Crystal  Space group  Theory  Remark  Result
La3AlSe6  Cmc21  ML-r2SCAN  -  ΔH_f -2.01 eV/atom
CsKLi4Se2Te  C2/m  ML-HSE06  -  estimated band gap E_g 3.18 eV
Sr0.5Pb0.5Hf0.75Sn0.25O3/PbSnO3 heterostructure, strained to PbHf0.75Sn0.25O3 (001)  -  an ML model of a dielectric-dependent hybrid + spin-orbit coupling  this method failed a lab check  VBO (Sr0.5Pb0.5Hf0.75Sn0.25O3 relative to PbSnO3) 0.12 eV
Cs2P3(111) covered by Li3Sb(110)  -  ML-r2SCAN+rVV10 with HSE06 band edges  -  VBO (Li3Sb relative to Cs2P3) 0.50 eV